{"compound": "Ba6Sr4Sn5O20", "space_group": "R3m", "method": "ML-r2SCAN shifted to the HSE06 gap", "α_direct at λ = 589 nm [per μm]": 0}
{"compound": "Ra2SiEr2O7", "space_group": "P-421m", "system": "at 300 K", "method": "ML-r2SCAN meta-GGA", "median phonon MFP for thermal transport [nm]": 38}
{"compound": "Tl2Cu2BaS4", "space_group": "C2/m", "method": "ML-r2SCAN meta-GGA", "estimated electronic band gap Eg with SOC included [eV]": 0.4}
{"compound": "Pu5Pd3", "space_group": "I4/mcm", "method": "ML-r2SCAN meta-GGA", "plasmonic figure of merit −ε′/ε″ at 633 nm": 0.2}
{"compound": "Sc3RuAg3Si2", "space_group": "P-62m", "method": "ML-r2SCAN meta-GGA", "largest principal value of ωp [eV]": 3.6}
{"compound": "Sn2WO6", "space_group": "P321", "method": "ML-r2SCAN+U shifted to the HSE06 gap", "real part of the refractive index at 589 nm with the electric field perpendicular to c": 2.3}
{"compound": "Fm-3m YP(100)/Im-3m Li(100) interface", "method": "ML-r2SCAN+rVV10", "contact potential difference V_CPD [eV]": 0.9}
{"compound": "Ca2PdGeO6", "space_group": "R3", "method": "ML-HSE06 hybrid DFT", "estimated smallest direct band-gap energy Eg,dir [eV]": 2.6}
{"compound": "Zr2AsPO7", "space_group": "Cm", "method": "ML-r2SCAN shifted to the HSE06 gap", "optical anisotropy Δn in the long-wavelength limit": 0.07}
{"compound": "SrIr2ZrP", "space_group": "I4mm", "method": "ML-r2SCAN meta-GGA", "fraction of incident sunlight absorbed by an opaque specimen [%]": 54}
{"compound": "ZnP2Se6", "space_group": "C2/c", "system": "at a temperature of 300 K", "method": "ML-r2SCAN meta-GGA", "κL along c [W/m·K]": 1.4}
{"compound": "Ca2SrGa2", "space_group": "Immm", "method": "ML-r2SCAN meta-GGA", "ρλ [×10⁻¹⁶ Ω m²]": 25}